| Formula | Space group | Theory | Predicted bandgap energy [eV] |
|---|---|---|---|
| BaMnCuS4 | C2/m | ML-r2SCAN | 0.00 |
| Ca2BeAs2 | No. 72 | ML-r2SCAN | 1.04 |
| Mn12Sn2Ge3Pt8Au5C10 | No. 187 | ML-r2SCAN | 0.00 |
| LiZn4Si3Pt2 | No. 166 | ML-r2SCAN | 0.00 |